Machine-learning estimates, not calculations

Q: What does ML-HSE06 give for a nearest-neighbor pair of a F atom at an interstitial site and a N atom occupying an O site in rock-salt MgO (remark: shallow levels aren't counted)?
A: The transition level above valence band (-1/-2) is 3.18 eV.

Q: What does surrogate HSE06 give for the Ta-on-Ga substitution and substitutional Fe on the Ga site side by side in monoclinic Ga2O3 (remark: shallow levels aren't counted)?
A: The +1/0 thermodynamic level below the CBM is 0.49 eV.

Task: estimate the surrogate HSE06 result for Re on Sn's site next to Y on Sn's site in tetragonal SnO.
Answer: neutral-state association energy -0.03 eV

Task: estimate the ML-predicted HSE06 result for a nearest-neighbor pair of substitutional yttrium on the silicon sublattice and chlorine on the nitrogen site in sinoite (Si2N2O).
Answer: binding energy (positive if they attract) (Cl_N(-2) + Y_Si(-1) → Cl_N–Y_Si(-3)) -0.33 eV

Task: estimate the ML-HSE06 result for N on O's site next to interstitial Fe in theta-Al2O3 (remark: shallow levels aren't counted).
Answer: E(+2/+1) − E_VBM 1.75 eV

Q: What does surrogate HSE06 give for Si on O's site next to interstitial Fe in quartz-type GeO2 (remark: shallow levels aren't counted)?
A: The +5/+4 charge-state transition energy above the VBM is 0.39 eV.

Q: What does estimated HSE06 give for a Mo_Hf substitution next to a Ta_Hf substitution in monoclinic HfO2 (remark: shallow levels aren't counted)?
A: The +2/+1 thermodynamic level (from VBM) is 3.03 eV.

Task: estimate the ML-r2SCAN result for Br migration by the interstitial mechanism in ZrSiO4 in I41/amd (zircon-type, charge +1).
Answer: migration energy 0.32 eV